Properties predicted by machine learning for known or invented materials.

With ML-r2SCAN+rVV10 with HSE06 band edges, we obtain for Fd-3m Lu2Sn2O7(110) on F-43m ZnSe(110), fit 2 a ΔEv (film relative to the substrate) of -1.93 eV.
With ML-DFT (r2SCAN), we obtain for the interchange of one Pt atom and one P atom in CaPt3P (I4mm) (charge: 0) a formation energy of a pair of neighbouring anti-site defects of 2.18 eV.
Calculations on amorphous Ge17Mg14Se33Si36 with ML-r2SCAN+rVV10 (remark: a learned potential made the glass) yield a modulus of elasticity of 56 GPa.
Calculations on amorphous Si57B25Ge18 oxide with ML-r2SCAN with HSE06's shift (remark: a learned potential made the glass; this method failed a lab check) yield an estimated band gap energy by the Tauc method of 6.41 eV.
With ML-hybrid DFT (HSE06), we obtain for CsBaC3ClF9 (P213) an estimated band gap of 7.02 eV.
Calculations on the (111) surface of Si3GeIr9Pd3 (I4/mmm) with ML-DFT (r2SCAN) yield a vacuum work function of 4.99 eV.
With ML-r2SCAN with hybrid band edges, we obtain for the amorphous Si0.8Ho0.2O1.63N0.18/ML WSe2 heterojunction (remark: a learned potential made the glass; this method failed a lab check; 4f levels left out) an electron barrier height of 1.97 eV.
Calculations on SrBi2O4(100) on top of ilmenite-type CaSnO3(0001), fit 2 with ML-r2SCAN+rVV10 with HSE06 band edges yield a ΔEv (film relative to the substrate) of 0.83 eV.
With ML-DFT (r2SCAN), we obtain for Ni15S32 (C2/m) a G of 39.2 GPa.
Calculations on the (100) surface of W2TeAt2 (Cmcm) with ML-r2SCAN+rVV10 yield an E_vac − E_VBM of 4.39 eV.
With ML-DFT (r2SCAN), we obtain for Ho on ZnO(0001) an interfacial energy of -7.10 J m-2.
Calculations on Li2PbCeSe4 (P2/m) with ML-DFT (r2SCAN) yield an estimated band gap of 0.38 eV.
Calculations on WZr metallic glass (atomic ratio W:Zr = 72:28) with ML-DFT (r2SCAN) (remark: a learned potential made the glass) yield a mass density (ρ) of 14.44 g/cm3.
With ML-RPBE, we obtain for the (101) surface of Sc6SnPt2Rh9 (P4/mbm) a hydrogen adsorption energy calculated with the RPBE functional of -0.72 eV.
With ML-r2SCAN on a learned potential's paths, we obtain for P migration by the interstitial mechanism in ZrP2 (Cmcm) (path: the easiest) a migration energy of 0.75 eV.
Calculations on monolayer WSe2 on Fe(110) with ML-r2SCAN+rVV10 yield a rigid work of separation of 1.19 J m-2.
With ML-r2SCAN+rVV10, we obtain for the (110) surface of Sc4BSeS2 (I-4m2) a vacuum work function of 3.32 eV.
With ML-r2SCAN+rVV10, we obtain for KUS3 (Cmcm) an αV/3 at 300 K of 18.2 ppm/K.
Calculations on Rh(111) on SiC(11−20) (4H structure) with ML-r2SCAN+rVV10 with HSE06 band edges yield an n-type barrier height of 1.76 eV.
With ML-hybrid DFT (HSE06), we obtain for SrGeRuO5 (C2/c) an electronic part of the relative permittivity (εel) of 5.27.
With ML-DFT (r2SCAN), we obtain for LaCaZnNbN4 (Cc) an estimated band gap of 2.53 eV.
With ML-DFT (r2SCAN), we obtain for BaMgBeSiO5 (P321) an effective mass of holes of 3.06 m₀.
Calculations on Si2BPt6 (P312) with ML-r2SCAN, quasi-harmonic to first order yield a direction-averaged linear expansion coefficient αL(300 K) computed with the r2SCAN functional of 9.1 ppm/K.
Calculations on Sc3Al2B3O12 (P-42m) with ML-DFT (r2SCAN) yield an effective mass of holes of 3.9 m₀.
With ML-r2SCAN+rVV10, we obtain for a neutral rubidium vacancy defect (VRb) in RbNa3Tl (Cmmm) (in the rubidium-rich limit) a defect formation enthalpy ΔHf of 0.84 eV.
Calculations on a chlorine dopant on an oxygen site (ClO) in TaOI2 (C2/m) with ML-hybrid DFT (HSE06) (remark: further charges may be stable) yield an E(+1/0) - E_VBM of 1.44 eV.
With ML-DFT (r2SCAN), we obtain for the (110) surface of CuMg (P4/mmm) a vacuum work function of 4.00 eV.
Calculations on VFeGa8 (Pm-3m) with ML-DFT (r2SCAN) yield an estimated band gap of 0.00 eV.
With ML-r2SCAN with HSE06 band edges, we obtain for a hafnium vacancy defect (VHf) in hafnium(IV) oxide (C2/m) (remark: further charges may be stable) an E(+1/0) - E_VBM of 1.18 eV.
Calculations on Mn(SeO3)2 (R-3) with ML-r2SCANh yield an electronic part of the relative permittivity (εel) of 4.46.
Calculations on the (21-30) surface of indium manganite (P63cm) with ML-RPBE yield a carbon adsorption energy calculated with the RPBE functional of 3.86 eV.
Calculations on amorphous Ga32Te54S14 with ML-r2SCAN+rVV10 (remark: a learned potential made the glass) yield a modulus of elasticity of 26.8 GPa.